Values estimated by a neural network for real and hypothetical materials (not first-principles results)

Calculations on the Sn–Nb exchange defect in tetragonal NbSnSO in I4/mmm, No. 139 (charge: 0) with ML-r2SCAN+U yield a total energy change on exchanging the positions of two nearby atoms of 3.56 eV.
With ML-hybrid DFT (HSE06), we obtain for a (0001) slab of rhombohedral AgBi2SbS6 in R3, No. 146 (from the bulk band edges) a valence band maximum below the vacuum level of 5.83 eV.
With ML-DFT (r2SCAN), we obtain for a single silver impurity atom in cubic Pd in Fm-3m, No. 225 a solution energy relative to the elemental solute of -0.01 eV.
Calculations on ScTiTaO6 in P42nm with ML-DFT (r2SCAN) yield an εs of 62.6.
Calculations on orthorhombic Ba2BiMnSe5 in Cmc2_1, No. 36 with ML-r2SCAN, quasi-harmonic to first order yield a mean linear thermal expansion coefficient at room temperature from r2SCAN of 16.4 ×10⁻⁶ K⁻¹.
Calculations on the (110) surface of Ti6AuZn in Fm-3m with ML-DFT (r2SCAN) yield a surface formation energy of 2.14 J m⁻².
Calculations on amorphous As37Ge18Si16Te19Se10 with ML-r2SCAN+D3 (remark: a learned potential made the glass) yield a predicted electronic band gap ignoring tail states of 1.26 eV.
With ML-DFT (r2SCAN), we obtain for orthorhombic GaO in Pnnm, No. 58 an εs of 9.3.
With ML-DFT (r2SCAN), we obtain for a ZrPt3/InAlP2(110) Schottky junction an interface energy of 0.74 J m⁻².
With ML-DFT (r2SCAN), we obtain for a (010) slab of monoclinic Ag3AuCd in P2_1/m, No. 11 a work function φ of 4.44 eV.
Calculations on the a-SiO2/a-HfO2 interface with V–Ce oxide interlayer (cation ratio 75:25) with ML-DFT (r2SCAN) (remark: a learned potential made the glass; this method failed a lab check; the HfO2 is largely crystalline) yield a change in threshold voltage of -0.356 V.
With ML-r2SCAN with HSE06 band edges, we obtain for an YB2/BAs(110) Schottky junction (remark: this method failed a lab check) an n-type Schottky barrier height of 1.51 eV.
With ML-DFT (r2SCAN), we obtain for a (20-1) slab of monoclinic Tl2TiO5 in C2/c, No. 15 a surface formation energy of 0.76 J m⁻².
With ML-HSE06 + SOC, we obtain for an Al0.4375Ga0.5625As/Ge heterostructure grown on Al0.75Ga0.25As(001) (remark: this method failed a lab check) a VBO (Al0.4375Ga0.5625As relative to Ge) of -0.86 eV.
With ML-RPBE, we obtain for a (001) slab of monoclinic Y4InIrAu2O5 in Pm, No. 6 a DFT-RPBE adsorption energy E_ads of H of -0.51 eV.
With ML-r2SCAN+rVV10, we obtain for MoP(10-11) (P-6m2)/BeSiN2(010) (Pna2_1) (remark: this method failed a lab check) a work of separation of 2.21 J m⁻².
With ML-r2SCAN+rVV10, we obtain for TaS2(0001) (P6_3/mmc)/Cs2Se3(110) (Cmc2_1) (remark: this method failed a lab check) a work of separation of 0.39 J m⁻².
Calculations on amorphous As25Ti75 with ML-r2SCAN with HSE06's shift (remark: a learned potential made the glass; this method failed a lab check) yield a predicted optical gap E_opt from Tauc extrapolation of 2.97 eV.
With ML-DFT (r2SCAN), we obtain for a neutral Sn vacancy defect (Vac(Sn)) in orthorhombic Sc3In2Sn5Rh4Au6 in C222, No. 21 (in the tin-rich limit) a defect formation enthalpy ΔHf of 2.05 eV.
Calculations on InGaSeO4F2 in P212121 with ML-DFT (r2SCAN) yield an effective mass of a hole (m*h) of 7.8 m0.
With ML-r2SCAN+rVV10, we obtain for the Ti(0001)/AlF3(11−20) interface (remark: this method failed a lab check) a work of separation of 1.42 J m⁻².
With ML-r2SCAN+rVV10 with HSE06 band edges, we obtain for P-3m1 MgBe2N2(10-11) on P-3m1 CaI2(0001) a VBO (MgBe2N2 relative to CaI2) of 2.24 eV.
Calculations on a (0001) slab of rhombohedral CsPrTe2 in R-3m, No. 166 with ML-r2SCAN+rVV10 (remark: 4f levels left out) yield a valence band maximum below the vacuum level of 1.86 eV.
With ML-DFT (r2SCAN), we obtain for a (110) slab of tetragonal Sc12B15Sb4 in I-42d, No. 122 a work function φ of 3.94 eV.
Calculations on Ca2Y2Sb2SeS in I4/mmm with ML-r2SCAN+rVV10 yield a K0 of 61 GPa.
With ML-r2SCAN+U, we obtain for cubic BaUO3 in Pm-3m, No. 221 a conduction-band effective mass of 1.07 m0.
With ML-DFT (r2SCAN), we obtain for a neutral O vacancy defect (Vac(O)) in rhombohedral LaGaO3 in R-3c, No. 167 (in the oxygen-rich limit) a defect formation enthalpy ΔHf of 5.62 eV.
With ML-DFT (r2SCAN), we obtain for orthorhombic LaMg14Ni in Amm2, No. 38 a predicted Eg of 0.00 eV.
Calculations on a (0001) slab of hexagonal WAu2 in P6_222, No. 180 with ML-DFT (r2SCAN) yield a r²SCAN ΔE_ads(F) of 0.00 eV.
Calculations on a (211) slab of cubic ZrPt4Zn in F-43m, No. 216 with ML-DFT (r2SCAN) yield a surface formation energy of 1.60 J m⁻².
With ML-hybrid DFT (HSE06), we obtain for Ge incorporated on the Al sublattice (Ge(Al)) in monoclinic SrAl2O4 (remark: further charges may be stable) a charge-state transition level (0/+1) referenced to the VBM of 4.93 eV.
With ML-DFT (r2SCAN), we obtain for LiSrP in P63/mmc (temperature: 300) an isotope-pure κph at room temperature, averaged over directions (BTE, r2SCAN) of 3.9 W m⁻¹ K⁻¹.